Neural-network predictions for real and hypothetical materials

Compound	Space group	Method	Estimated least direct gap [eV]
RbV₂HS₂O₁₁	R3m	ML-HSE	3.28
SrCa2F7	Cm	ML-r²SCAN	1.27